ML-r²SCAN predicts that monoclinic Y5CaSe6 (C2/m) has a maximum plasma frequency of 4.9 eV.
ML-r²SCAN predicts that trigonal RuZn2Sc (P321) has a maximum plasma frequency of 3.4 eV.
ML-r²SCAN predicts that CaZr3Al (I4mm) has a maximum plasma frequency of 3.3 eV.
ML-r2SCAN+rVV10 gives orthorhombic Bi2PtLa (Cmcm) a maximum plasma frequency of 4.3 eV.
ML-r²SCAN predicts that tetragonal MoY6Sb (I4/mmm) has a maximum plasma frequency of 2.1 eV.
ML-r²SCAN gives tetragonal RhPd27CuIn3Hf8 (I4mm) a maximum plasma frequency of 3.1 eV.
ML-r²SCAN predicts that orthorhombic Rh2IrAlCa3 (Cmcm) has a maximum plasma frequency of 3.7 eV.
ML-r²SCAN predicts that tetragonal Zn2TiSc (P4/mmm) has a maximum plasma frequency of 3.2 eV.
ML-r²SCAN predicts that trigonal Cd4Ni15Ge16Ir5 (P3) has a maximum plasma frequency of 3.1 eV.
ML-r²SCAN gives monoclinic RhMoTi8Ba10 (C2/m) a maximum plasma frequency of 1.4 eV.
ML-r²SCAN predicts that Pu3InS (C2/m) has a maximum plasma frequency of 1.4 eV.
ML-r²SCAN predicts that orthorhombic RuPdGa4La2 (Amm2) has a maximum plasma frequency of 4.0 eV.
ML-r²SCAN predicts that tetragonal Al3Au2Ca (I-4m2) has a maximum plasma frequency of 6.0 eV.
ML-r²SCAN gives Li3YMg4 (P4/mmm) a maximum plasma frequency of 5.1 eV.
ML-r²SCAN gives orthorhombic Au4Ni12Al10Mg2Sr (Pmmn) a maximum plasma frequency of 5.1 eV.
ML-r²SCAN predicts that hexagonal SnNi2Sb (P-6m2) has a maximum plasma frequency of 6.7 eV.
ML-r²SCAN gives monoclinic HfZn2Al8 (C2/m) a maximum plasma frequency of 6.0 eV.
ML-r²SCAN predicts that PrTh2Cr4Si4 (I4/mmm) has a maximum plasma frequency of 2.3 eV.
ML-r²SCAN predicts that trigonal Tl2Hf3C2 (P-3m1) has a maximum plasma frequency of 5.2 eV.
ML-r²SCAN gives PtCu5Al2 (Pbam) a maximum plasma frequency of 6.7 eV.
ML-r²SCAN predicts that monoclinic Al6ZnAg5 (C2/m) has a maximum plasma frequency of 7.8 eV.
ML-r²SCAN predicts that monoclinic InFeY4 (C2/c) has a maximum plasma frequency of 2.1 eV.
ML-r²SCAN gives tetragonal Ru2NiV3 (P4/mmm) a maximum plasma frequency of 3.9 eV.
ML-r²SCAN gives trigonal Nb6PbTe8 (P-3) a maximum plasma frequency of 2.9 eV.
ML-r²SCAN gives monoclinic W2Pt3Ti2Hf2N3 (P2/m) a maximum plasma frequency of 4.3 eV.
ML-r²SCAN gives triclinic Au2AgCo3Zr2 (P-1) a maximum plasma frequency of 2.8 eV.
ML-r²SCAN gives hexagonal AgYGe (P-62m) a maximum plasma frequency of 1.9 eV.
ML-r²SCAN predicts that orthorhombic RhMgGe (Pnma) has a maximum plasma frequency of 5.3 eV.
ML-r²SCAN gives tetragonal CaAlPd6 (P4/mmm) a maximum plasma frequency of 4.5 eV.
ML-r2SCAN+U gives monoclinic Pu4Ca2Rb3K3O12 (C2/m) a maximum plasma frequency of 0.3 eV.
ML-r2SCAN+rVV10 predicts that Dy2Y5Zr4N9F4 (R-3m) has a maximum plasma frequency of 4.2 eV.
ML-r²SCAN gives hexagonal ZnCu3Al2 (P6_3/mmc) a maximum plasma frequency of 6.6 eV.